Task: estimate the ML-HSE06 + SOC result for the Si0.8125Ge0.1875/Si0.40625Ge0.59375 heterojunction (substrate: ZnSe(110)) (remark: this method failed a lab check).
Answer: CBO (Si0.40625Ge0.59375 relative to Si0.8125Ge0.1875) 0.3 eV

Q: What does ML-HSE06 + SOC give for the In0.125Ga0.875As0.8125P0.1875/In0.5Ga0.5P heterojunction (substrate: Al0.5625Ga0.4375As(110)) (remark: this method failed a lab check)?
A: The CBO (In0.5Ga0.5P relative to In0.125Ga0.875As0.8125P0.1875) is 0.2 eV.

Task: estimate the ML-HSE06 + SOC result for the In0.25Al0.3125Ga0.4375As/In0.875Al0.125As0.0625P0.9375 heterojunction (substrate: In0.125Al0.875Sb(001)) (remark: this method failed a lab check).
Answer: CBO (In0.875Al0.125As0.0625P0.9375 relative to In0.25Al0.3125Ga0.4375As) 0.2 eV

Q: What does ML-HSE06 + SOC give for the AlAs0.875P0.125/ZnS0.375Te0.625 heterojunction (substrate: GaAs0.375P0.625(001)) (remark: this method failed a lab check)?
A: The CBO (ZnS0.375Te0.625 relative to AlAs0.875P0.125) is 0.3 eV.